Estimates for ideal, clean interfaces

{"compound": "Immm V3B4(112) on Im-3m Nb(111)", "method": "ML-estimated r2SCAN+rVV10", "work of separation W_sep [J/m2]": 4.5}
{"compound": "CsCl-type ErMg(110) on top of trigonal IrGe₄(10-11)", "method": "ML-estimated r2SCAN+rVV10", "work of separation W_sep [J/m2]": 2.7}